{"compound": "KTa0.5Nb0.5O3/barium stannate interface, strained to SrHf0.25Sn0.75O3 (001)", "method": "an ML model of a dielectric-dependent hybrid with spin–orbit coupling", "remark": "this method failed a lab check", "hole barrier from the first layer into the second [eV]": 0.53}
{"compound": "BaTi0.75Ge0.25O3/Sr0.5Pb0.5HfO3 on NaTa0.5Sb0.5O3(001)", "method": "an ML model of a dielectric-dependent hybrid with spin–orbit coupling", "remark": "this method failed a lab check", "hole barrier from the first layer into the second [eV]": -0.80}
{"compound": "β-Al1.25In0.5Ga0.25O3/β-Al1.25In0.25Ga0.5O3 interface, strained to β-Ga2O3 (010)", "method": "an ML model of a dielectric-dependent hybrid with spin–orbit coupling", "remark": "this method failed a lab check", "hole barrier from the first layer into the second [eV]": -0.01}
{"compound": "β-Al0.5In0.5GaO3/β-AlIn0.5Ga0.5O3 interface, strained to β-Al0.25In0.5Ga1.25O3 (010)", "method": "an ML model of a dielectric-dependent hybrid with spin–orbit coupling", "remark": "this method failed a lab check", "hole barrier from the first layer into the second [eV]": 0.24}
{"compound": "strontium zirconate/SrZr0.25Sn0.75O3 interface, strained to BaTiO3 (001)", "method": "an ML model of a dielectric-dependent hybrid with spin–orbit coupling", "remark": "this method failed a lab check", "hole barrier from the first layer into the second [eV]": 0.18}
{"compound": "β-In0.5Ga1.5O3/β-Al0.5In0.25Ga1.25O3 on β-Al0.75Ga1.25O3(010)", "method": "an ML model of a dielectric-dependent hybrid with spin–orbit coupling", "remark": "this method failed a lab check", "hole barrier from the first layer into the second [eV]": -0.03}
{"compound": "lead titanate/potassium niobate interface, strained to KTa0.5Sb0.5O3 (001)", "method": "an ML model of a dielectric-dependent hybrid with spin–orbit coupling", "remark": "this method failed a lab check", "hole barrier from the first layer into the second [eV]": 0.99}
{"compound": "SrTi0.25Ge0.75O3/PbSnO3 on La0.5Bi0.5In0.5Lu0.5O3(001)", "method": "an ML model of a dielectric-dependent hybrid with spin–orbit coupling", "remark": "this method failed a lab check", "hole barrier from the first layer into the second [eV]": -0.18}